Calculated results with some random noise added

α-quartz silica, Sb<sub>i</sub> migration, singly negative | approximate DFT-r2SCAN (remark: r2SCAN's barrier changed by +0.34 eV from the smaller supercell to the larger, so it may not be converged in the cell's size; The lowest form's or the saddle's largest moves, in the smaller cell and then in HSE06, add up to over 0.8 Å, so HSE06's value is less sure) | E<sub>m</sub> along [0 0 1] 0.83 eV
monoclinic hafnium oxide, calcium–fluorine defect pair (Ca<sub>Hf</sub>–F<sub>i</sub>) | approximate DFT-HSE06 (remark: Ca_Hf–F_i(-1) can rearrange into a lower defect; the host may rearrange around Ca_Hf–F_i(-1); Ca_Hf–F_i can rearrange into a lower defect) | (-1/-3) thermodynamic transition level above the valence band edge 2 eV
A-type lanthanum oxide, oxygen interstitial | approximate DFT-HSE06 | (0/-2) thermodynamic transition level above the valence band edge 2.69 eV
m-zirconia, scandium–silicon defect pair (Sc<sub>Zr</sub>–Si<sub>Zr</sub>) | approximate DFT-HSE06 | binding energy of the complex ((Sc<sub>Zr</sub>-Si<sub>Zr</sub>)′ formed from Sc<sub>Zr</sub>′ + Si<sub>Zr</sub><sup>×</sup>, positive = bound) 0.22 eV
α-quartz germanium dioxide, C<sub>i</sub> migration, net charge 0 | approximate DFT-HSE06 | E<sub>m</sub> along [0 0 1] 2.83 eV
ordered Hf<sub>0.5</sub>Zr<sub>0.5</sub>O<sub>2</sub> (Pc), aluminum–lanthanum defect pair (Al<sub>Hf</sub>–La<sub>Hf</sub>), modeled as an ordered alloy | approximate DFT-HSE06 (remark: the host may rearrange around Al_Hf–La_Hf(0)) | binding energy of the complex ((Al<sub>Hf</sub>-La<sub>Hf</sub>)<sup>×</sup> formed from Al<sub>Hf</sub><sup>×</sup> + La<sub>Hf</sub><sup>×</sup>, positive = bound) 1.05 eV
ZB gallium arsenide, indium–zinc defect pair (In<sub>Ga</sub>–Zn<sub>Ga</sub>) | approximate DFT-HSE06 | binding energy of the complex ((In<sub>Ga</sub>-Zn<sub>Ga</sub>)′ formed from In<sub>Ga</sub><sup>×</sup> + Zn<sub>Ga</sub>′, positive = bound) -0.31 eV
corundum (alumina), oxygen–oxygen defect pair (O<sub>i</sub>–O<sub>i</sub>) | approximate DFT-HSE06 | binding energy of the complex ((O<sub>i</sub>-O<sub>i</sub>)<sup>•</sup> formed from O<sub>i</sub><sup>×</sup> + O<sub>i</sub><sup>•</sup>, positive = bound) 0.6 eV